| Crystal | Symmetry | Functional | Elastic tensor component C12 [GPa] |
|---|---|---|---|
| AuAg8 | I4/mmm | ML-r2SCAN | 69 |
| BaNdV2O5 | Pc | ML-r²SCAN+U | 98 |
| Pd9NbV2 | P4/mmm | ML-r2SCAN | 154 |
| AgZr2Sm2SeS8 | Pnma | ML-r2SCAN | 48 |
| Cr2CUO8 | Cmmm | ML-r²SCAN+U | 34 |
| Ca4Sb5 | I4/mmm | ML-r²SCAN+rVV10 | 37 |
| ZnNiLa | Pnma | ML-r2SCAN | 54 |
| Ni3Co8 | C2/m | ML-r2SCAN | 176 |
| TaSc2Sr3N6 | C2/m | ML-r2SCAN | 83 |
| NiMoTaHf | F-43m | ML-r2SCAN | 144 |
| IrCo3Ti3Sc9Zr8 | Ima2 | ML-r2SCAN | 65 |
| VTc5Al4 | P4/mmm | ML-r2SCAN | 179 |